Values estimated by a neural network for possibly hypothetical materials (not simulated directly)

When AgGe$_2$MoO$_7$ (Imm2) is calculated with ML-r2SCAN, the vibrational contribution to the free energy at 600 K is -50 meV atom⁻¹.

When Sr2HfO4 (Pbam) is calculated with ML-r2SCAN, the vibrational contribution to the free energy at 600 K is -80 meV atom⁻¹.

We ran ML-r2SCAN+U on O$_8$V$_3$ (Pbam) and found that its vibrational contribution to the free energy at 600 K is -35 meV atom⁻¹.

We ran ML-r2SCAN on KCoO2 (C2/c) and found that its vibrational contribution to the free energy at 600 K is -88 meV atom⁻¹.

We ran ML-r2SCAN on F$_{12}$Ga$_5$Mg$_3$ (P-62m) and found that its vibrational contribution to the free energy at 600 K is -117 meV atom⁻¹.

When Li$_2$Ru (P6$_3$/mmc) is calculated with ML-r2SCAN, the vibrational contribution to the free energy at 600 K is -79 meV atom⁻¹.

We ran ML-r2SCAN on AgO$_{12}$P$_3$Sn$_2$ (R-3c) and found that its vibrational contribution to the free energy at 600 K is -20 meV atom⁻¹.

When Cd$_4$S$_3$Se (R3m) is calculated with ML-r2SCAN+rVV10, the vibrational contribution to the free energy at 600 K is -185 meV atom⁻¹.